Surrogate-model predictions

compound, functional, remark, W_sep [J m⁻²]
Im-3m Ta(100) on P42/mnm NiF2(101), estimated r2SCAN+rVV10, this method failed a lab check: work of separation, 1.63
P63/mcm Zr5Al3C(10-10) on I4mm BaSrTi2O6(110) [perovskite (100)], estimated r2SCAN+rVV10, this method failed a lab check: work of separation, 2.29
TiAl(101) on Nb-terminated 211 MAX-type Nb2AlC(0001), estimated r2SCAN+rVV10, "this method has passed no lab check, and failed one on pairs that react", 4.4
Im-3m Li(111) on P63/mmc Sr(10-10), estimated r2SCAN+rVV10, -, 0.88
Zr2Si(001) on top of YNiBi(100), estimated r2SCAN+rVV10, this method failed a lab check: work of separation, 2.68
Ce(111) on TiO2(001) (anatase type), estimated r2SCAN+rVV10, this method failed a lab check: a work of adhesion's change between two substrates, 2.38
orthorhombic CaSnO3(010) on top of Bi2OS2(001), estimated r2SCAN+rVV10, -, 1.26
Pbcn W2C(101) on Fm-3m Li2Se(111), estimated r2SCAN+rVV10, this method failed a lab check: work of separation, 1.35
NdGa2(0001) on top of InSe(0001) [P-6m2], estimated r2SCAN+rVV10, this method failed a lab check: work of separation, 2.05
ThCl4(100) on top of NaCl(110), estimated r2SCAN+rVV10, -, 0.14
I4/mmm Pt2Si(112) on R-3m PtCoO2(01-12), estimated r2SCAN+rVV10, -, 2.04
YH2(110) on top of Li3Sb(110), estimated r2SCAN+rVV10, this method failed a lab check: work of separation, 1.07